Machine-learning estimates, not calculations

Within estimated r2SCAN+rVV10, LiO(10-10) (P63/mmc) on a Ba2Bi2O5(100) (P21/c) substrate is found to have a separation work of 0.65 J/m^2.
TiSe2(0001) (P-3m1) on a LiCl(100) (Fm-3m) substrate was studied in estimated r2SCAN+rVV10 (remark: this method failed a lab check: work of separation), where its separation work equals 0.22 J/m^2.